compound, symmetry, functional, remark, result
B2NiGa, #216, ML-r2SCAN, -, shear modulus 58 GPa
InNbO2F2, Pca21, ML-r2SCAN+rVV10, without LO-TO splitting, highest-frequency Γ mode without LO–TO splitting 859 cm-1